Estimates, from a fitted model

For each compound: ML-estimated Poisson's ratio; ML-estimated formation enthalpy per atom [eV/atom]; ML-estimated fusion temperature [kelvins]
N1 O4 Ti2 V3, 0.27 -2.32 2200